Machine-learning estimates (not calculations)

Formula	Symmetry	Theory	Remark	Result
Co3Ru2	I4/mmm	ML-PBEsol	-	intrinsic resistivity at 300 K 12 μΩ-cm
film of Tl(0001) on IrO2(101)	-	ML-r²SCAN+rVV10	this method failed a lab check	interfacial cleavage energy 1.6 J/m^2